Calculated results with some random noise added

approximate HSE06 predicts that a vacancy on the O sublattice next to substitutional Ga on the Zn site in InGaZnO4 (P2/m) (an ordered alloy) has an energy gain upon Ga_Zn(+1) + v_O(0) → Ga_Zn–v_O(+1) of -0.13 eV.

approximate r²SCAN predicts that vanadium migration by the interstitial mechanism in BAs (F-43m) (zinc-blende, charge +1, unpaired electrons: 2) has a 3D migration barrier of 2.27 eV.